monoclinic Nb3Se8I4 (P2/m) / ML-r2SCAN+rVV10 / bulk modulus B 21.9 GPa
V2Se3O14 (Pma2) / ML-r2SCAN+rVV10 / bulk modulus B 33.5 GPa